Estimates, from a fitted model

ML-estimated formation enthalpy [eV/atom]:
BaLiN (Pnma) is -0.57
tetragonal H4NReS4 (I41/a) is -0.26
F4MgNa2 is -3.41
CaK6Ni3O10S is -1.85
Ce6Cu2S11 is -2.05
Au4Ni is 0.03
Ag3S6SbSe5Zn8 is -0.66
PbFCl-type BrCeO is -3.29
AuPt3 is 0.04
tetragonal CaGaNi (I4mm) is -0.43
Y3AlAg3F15 is -3.41
Gd6N3O20Re is -2.41
HoS2 is -1.95
orthorhombic Cs2Se (Pnma) is -1.32
Ba2C(OCl)2 is -2.61
B0.06Nd0.94CoO2.985 is -2.58
As2Mo9S31 is -0.48
BiTi is -0.38
Ag2Mn is 0.02
BiFe3O6 is -1.56
Br6Cl6Cs3Hg3Nd is -1.54
AuF6LiRb2 is -2.33
NaLi2YSi2O7 is -3.07
FePS4 is -0.43